1. KTlAt4 (I4mm), neutral Tl vacancy, Tl-rich: ML-r2SCAN+rVV10 defect formation energy 1.8 eV
2. cubic BaCoSi (P213), neutral Co vacancy (VCo), under cobalt-rich conditions: ML-DFT-r2SCAN defect formation energy 0.7 eV
3. trigonal Ra3CaNb2O9 (P-3m1), neutral O vacancy (VO), under oxygen-rich conditions: ML-DFT-r2SCAN defect formation energy 6.3 eV
4. BaCdSi2 (Pnma), neutral Cd vacancy, Cd-rich: ML-r2SCAN+rVV10 defect formation energy 0.9 eV
5. orthorhombic Ga4P3N (P212121), neutral Ga vacancy (VGa), under gallium-rich conditions: ML-DFT-r2SCAN defect formation energy 3.5 eV
6. ScCoIn2 (Cmcm), neutral Sc vacancy, Sc-rich: ML-DFT-r2SCAN defect formation energy 2.2 eV
7. PrAl2Ga4 (I4/mmm), neutral Ga vacancy, Ga-rich: ML-DFT-r2SCAN defect formation energy 0.3 eV
8. orthorhombic Ca2SiO4 (Pnma), neutral O vacancy (VO), under oxygen-rich conditions: ML-DFT-HSE06 defect formation energy 6.2 eV